Estimated by a model fitted to DFT

compound  functional  remark  separation work [J/m²]
Pmmn Cu3Al(021) on P6/mmm YCo5(0001)  ML-predicted r2SCAN+rVV10  -  3.8
gallium antimonide (110) with a Pt$_{2}$Ge$_{3}$ (100) overlayer  ML-predicted r2SCAN+rVV10  this method failed a lab check: work of separation  1.6